Values estimated by a neural network

| Crystal | Symmetry | Theory | 66 component of the elastic stiffness tensor in Voigt notation [GPa] |
|---|---|---|---|
| Cd2SeTe | I-42d | ML-r2SCAN+rVV10 | 18.8 |
| Pd5Ag4 | I4/mmm | ML-DFT (r2SCAN) | 22.4 |
| B14H12CoN4O2 | C2/c | ML-r2SCAN+rVV10 | 13.9 |
| MnRu2Zn | P4/mmm | ML-DFT (r2SCAN) | 125.0 |
| YIr2Ga2 | P4/nmm | ML-DFT (r2SCAN) | 49.4 |
| SrMnSi | P4/nmm | ML-r2SCAN+rVV10 | 47.1 |
| La2NiPt4Ga3 | P-4m2 | ML-DFT (r2SCAN) | 33.9 |
| Nb6Te6OsSe2 | C2/c | ML-DFT (r2SCAN) | 35.4 |